ML estimates:

Calculations on Si on B's site in Li3BN2 (P21/c) with ML-HSE06 (remark: further charges may be stable) yield an acceptor ionization energy (−/0) of 2.79 eV.
With ML-r2SCAN with HSE06 band edges, we obtain for an Ag-site vacancy (V_Ag) in AgBi₂KS₄ (Cmc2₁, orthorhombic) (remark: further charges may be stable) an acceptor ionization energy (−/0) of 0.04 eV.
Calculations on a S antisite on the W site (S_W) in ordered WSe₀.₅S₁.₅ (P3m1, trigonal) with ML-HSE06 (remark: further charges may be stable) yield an acceptor ionization energy (−/0) of 0.93 eV.
With ML-DD-RSH-CAM, we obtain for a substitutional Ti impurity at the Nb site (Ti_Nb) in NbYO₄ (I4₁/a, tetragonal) (remark: further charges may be stable) an acceptor ionization energy (−/0) of 1.81 eV.
With ML-r2SCAN with HSE06 band edges, we obtain for a substitutional O impurity at the F site (O_F) in ZnF₂ (P4₂/mnm, tetragonal) (remark: further charges may be stable) an acceptor ionization energy (−/0) of 3.38 eV.
Calculations on a substitutional N impurity at the Se site (N_Se) in InAgP₂Se₆ (P3̄1c, trigonal) with ML-r2SCAN+rVV10 with HSE06 band edges (remark: further charges may be stable) yield an acceptor ionization energy (−/0) of 0.43 eV.
Calculations on a substitutional K impurity at the Au site (K_Au) in TaAu₃Te₄ (P4̄3m, cubic) with ML-HSE06 (remark: further charges may be stable) yield an acceptor ionization energy (−/0) of 1.22 eV.
Calculations on a substitutional C impurity at the S site (C_S) in LaPS₄ (I4₁/acd, tetragonal) with ML-HSE06 (remark: further charges may be stable) yield an acceptor ionization energy (−/0) of 1.96 eV.
Calculations on a P antisite on the Ga site (P_Ga) in GaFeP₂ (I4̄2d, tetragonal) with ML-HSE06 (remark: further charges may be stable) yield an acceptor ionization energy (−/0) of 1.44 eV.
Calculations on a substitutional C impurity at the S site (C_S) in Ga₂MgSe₂S₂ (R3̄m, rhombohedral) with ML-DD-RSH-CAM (remark: further charges may be stable) yield an acceptor ionization energy (−/0) of 1.65 eV.
Calculations on interstitial O (Oᵢ) in BaGeTeO₆ (P312, trigonal) with ML-HSE06 (remark: further charges may be stable) yield an acceptor ionization energy (−/0) of 3.66 eV.
With ML-r2SCAN+rVV10 with HSE06 band edges, we obtain for a substitutional N impurity at the Se site (N_Se) in ordered CdTe₀.₅Se₀.₅ (P4̄m2, tetragonal) (remark: further charges may be stable) an acceptor ionization energy (−/0) of 0.06 eV.
Calculations on interstitial H (Hᵢ) in SnPtCa₂O₆ (P2₁/c, monoclinic) with ML-HSE06 (remark: further charges may be stable) yield an acceptor ionization energy (−/0) of 2.53 eV.
Calculations on a Sb-site vacancy (V_Sb) in LaSb₃Te₆ (P2₁/m, monoclinic) with ML-HSE06 (remark: further charges may be stable) yield an acceptor ionization energy (−/0) of 0.02 eV.
Calculations on a substitutional Li impurity at the Mg site (Li_Mg) in MgGeSb₂ (I4̄2d, tetragonal) with ML-r2SCAN+rVV10 with HSE06 band edges (remark: further charges may be stable) yield an acceptor ionization energy (−/0) of 0.01 eV.
Calculations on a substitutional Sn impurity at the S site (Sn_S) in Na₂KPS₄ (P4̄2₁c, tetragonal) with ML-HSE06 (remark: further charges may be stable) yield an acceptor ionization energy (−/0) of 2.57 eV.
With ML-DD-RSH-CAM, we obtain for a substitutional O impurity at the As site (O_As) in SnAs₂ (P2₁/c, monoclinic) (remark: further charges may be stable) an acceptor ionization energy (−/0) of 0.42 eV.
With ML-HSE06, we obtain for an Ag-site vacancy (V_Ag) in PbMgAg₂S₄ (I4̄2m, tetragonal) (remark: further charges may be stable) an acceptor ionization energy (−/0) of 0.16 eV.
Calculations on Mn replacing Y in yttrium scandium oxide YSc3O6 (Ia-3) with ML-DD-RSH-CAM (remark: further charges may be stable) yield an acceptor ionization energy (−/0) of 3.21 eV.
With ML-HSE06, we obtain for C on N's site in Mg3WN4 (Pm) (remark: further charges may be stable) an acceptor ionization energy (−/0) of 1.54 eV.
With ML-r2SCAN with HSE06 band edges, we obtain for a substitutional Mn impurity at the Mg site (Mn_Mg) in MgSiO₃ (C2/c, monoclinic) (remark: further charges may be stable) an acceptor ionization energy (−/0) of 6.46 eV.
Calculations on a substitutional Mg impurity at the Th site (Mg_Th) in Th₃Sb₄ (I4̄3d, cubic) with ML-r2SCAN+rVV10 with HSE06 band edges (remark: further charges may be stable) yield an acceptor ionization energy (−/0) of 0.00 eV.
With ML-HSE06, we obtain for a substitutional Cr impurity at the Si site (Cr_Si) in barium tetragermanate-type BaSi₄O₉ (P321, trigonal) (remark: further charges may be stable) an acceptor ionization energy (−/0) of 3.23 eV.
With ML-r2SCAN with HSE06 band edges, we obtain for a Li antisite on the Ba site (Li_Ba) in BaLiP (P4/nmm, tetragonal) (remark: further charges may be stable) an acceptor ionization energy (−/0) of 0.03 eV.